Q: What does ML-r²SCAN+U give for titanium tantalum oxide (Ti2TaO5) (C2/c, No. 15)?
A: The elastic anisotropy index Aᵁ is 0.40.

Task: estimate the ML-r2SCAN meta-GGA result for Sr3La2Sc3Zn17Ni4 (P6/mmm).
Answer: elastic anisotropy index Aᵁ 0.252

Q: What does ML-r2SCAN meta-GGA give for Sc5Ga4Ag intermetallic (P4/mmm, No. 123)?
A: The elastic anisotropy index Aᵁ is 3.8.

Task: estimate the ML-r²SCAN+rVV10 result for V5GeBi4C2 (P2/m, No. 10).
Answer: elastic anisotropy index Aᵁ 3.7

Q: What does ML-r2SCAN meta-GGA give for lutetium actinium oxide (LuAc7O12) (I212121, No. 24)?
A: The elastic anisotropy index Aᵁ is 0.161.

Task: estimate the ML-r2SCAN meta-GGA result for Ti5Mg intermetallic (P4/mmm, No. 123).
Answer: elastic anisotropy index Aᵁ 2.51

Q: What does ML-r2SCAN meta-GGA give for Zr3NiIr2Pt3 intermetallic (P-62m, No. 189)?
A: The elastic anisotropy index Aᵁ is 0.31.

Task: estimate the ML-r²SCAN+rVV10 result for Pd(N2H4)3(NO3)2 (P-3c1, No. 165).
Answer: elastic anisotropy index Aᵁ 2.9

Q: What does ML-r²SCAN+U+rVV10 give for hafnium chromium fluoride (HfCrF3) (P-1, No. 2)?
A: The elastic anisotropy index Aᵁ is 4.3.

Task: estimate the ML-r²SCAN+rVV10 result for Rb2HgI4 (P-6).
Answer: elastic anisotropy index Aᵁ 0.47

Task: estimate the ML-r2SCAN meta-GGA result for La2Y3Sc4HgAu2 (Amm2).
Answer: elastic anisotropy index Aᵁ 0.31

Q: What does ML-r2SCAN meta-GGA give for Ta12Cd6Ca intermetallic (Im-3, No. 204)?
A: The elastic anisotropy index Aᵁ is 0.55.

Q: What does ML-r2SCAN meta-GGA give for NiAuGa4 intermetallic (P4/mmm, No. 123)?
A: The elastic anisotropy index Aᵁ is 0.218.

Q: What does ML-r2SCAN meta-GGA give for CrRh6Pt intermetallic (P4/mmm, No. 123)?
A: The elastic anisotropy index Aᵁ is 0.36.

Task: estimate the ML-r²SCAN+rVV10 result for magnesium ruthenium sulfide (MgRu2S8) (P1, No. 1).
Answer: elastic anisotropy index Aᵁ 1.65

Q: What does ML-r2SCAN meta-GGA give for Fe3Pd4Zn4 intermetallic (Immm, No. 71)?
A: The elastic anisotropy index Aᵁ is 3.8.

Q: What does ML-r2SCAN meta-GGA give for GaSi2Mo8 (C2/m, No. 12)?
A: The elastic anisotropy index Aᵁ is 0.233.

Task: estimate the ML-r2SCAN meta-GGA result for Ca2ScGa8Sn4Ge3 (I-4, No. 82).
Answer: elastic anisotropy index Aᵁ 0.67

Task: estimate the ML-r2SCAN meta-GGA result for Mn2Co4Ga2Ni (P4/mmm).
Answer: elastic anisotropy index Aᵁ 1.29

Q: What does ML-r2SCAN meta-GGA give for Al2Ti2N3 (C2/m)?
A: The elastic anisotropy index Aᵁ is 0.32.

Task: estimate the ML-r2SCAN meta-GGA result for La3CrGe3Ir4 (R3m).
Answer: elastic anisotropy index Aᵁ 0.45

Task: estimate the ML-r2SCAN meta-GGA result for YSc3Ag4 (P4/mmm).
Answer: elastic anisotropy index Aᵁ 0.43

Q: What does ML-r²SCAN+rVV10 give for Cu2Ag10Pt3Au3 intermetallic (Cmcm, No. 63)?
A: The elastic anisotropy index Aᵁ is 0.85.

Task: estimate the ML-r²SCAN+U result for barium titanium tantalum oxide (Ba3Ti2TaO9) (P-3m1, No. 164).
Answer: elastic anisotropy index Aᵁ 0.054

Q: What does ML-r²SCAN+rVV10 give for silver niobium telluride (Ag3NbTe4) (P-43m, No. 215)?
A: The elastic anisotropy index Aᵁ is 0.57.

Task: estimate the ML-r2SCAN meta-GGA result for BaPdAgIn2 intermetallic (P4/nmm, No. 129).
Answer: elastic anisotropy index Aᵁ 1.11

Q: What does ML-r2SCAN meta-GGA give for cesium strontium fluoride (Cs4Sr3F10) (I4/mmm, No. 139)?
A: The elastic anisotropy index Aᵁ is 0.99.

Task: estimate the ML-r²SCAN+U result for copper manganese ruthenium oxide (CuMnRuO6) (P1, No. 1).
Answer: elastic anisotropy index Aᵁ 1.18

Q: What does ML-r2SCAN meta-GGA give for NiAg2 (I4/mcm)?
A: The elastic anisotropy index Aᵁ is 0.79.

Task: estimate the ML-r2SCAN meta-GGA result for La2MnRh3Ga4 intermetallic (P-4m2, No. 115).
Answer: elastic anisotropy index Aᵁ 0.86

Q: What does ML-r2SCAN meta-GGA give for terbium iron phosphide (TbFe4P2) (P42/mnm, No. 136)?
A: The elastic anisotropy index Aᵁ is 0.75.

Q: What does ML-r²SCAN+rVV10 give for GeIr2F12 (P-1)?
A: The elastic anisotropy index Aᵁ is 1.47.